| compound | space group | case | method | remark | result |
|---|---|---|---|---|---|
| HfAlB4 | Immm | - | ML-r2SCAN meta-GGA | - | estimated band gap 0.00 eV |
| VN(100)/ZrS2 monolayer contact | - | - | ML-r²SCAN+rVV10 with HSE06 band edges | this method failed a lab check | electron barrier 0.31 eV |
| amorphous Ga0.16Ge0.15As0.26Se0.43 | - | - | ML-r²SCAN+rVV10 | a learned potential made the glass | Young's modulus 30.8 GPa |
| arsenious sulfide (As2S3) | C2/m | (100) slab | ML-r2SCAN meta-GGA | - | ionization energy 5.69 eV |
| SrInAuSe4 | P4/nbm | Au and In on each other's sites, charge: 0 | ML-r²SCAN+rVV10 | - | energy to exchange two nearby atoms 1.03 eV |
| amorphous Hf0.9Tm0.1O1.95 on Ge | - | - | ML-r²SCAN with hybrid band edges | a learned potential made the glass; this method failed a lab check; 4f levels left out | electron barrier 2.73 eV |
| Mg3TeS2 | Cc | - | ML-r2SCAN meta-GGA | - | electronic permittivity by r2SCAN 4.32 |
| Bi16Se3 | P2_1 | - | ML-r2SCAN meta-GGA | - | bulk modulus 24.2 GPa |
| Ra3ZnMg4F16 | Cm | - | ML-r2SCAN meta-GGA | - | mean lattice thermal conductivity with one isotope of each element at 300 K by the Boltzmann equation in r2SCAN 1.21 W/(m K) |
| Sr(PF6)F | P-1 | - | ML-HSE06 hybrid DFT | - | electronic permittivity 1.99 |
| Cs5InBr6 | Pbcn | - | ML-HSE06 hybrid DFT | - | estimated band gap 4.27 eV |
| BaSr2AlO4F | I4/mcm | - | ML-r2SCAN meta-GGA | - | mean lattice thermal conductivity with one isotope of each element at 300 K by the Boltzmann equation in r2SCAN 3.5 W/(m K) |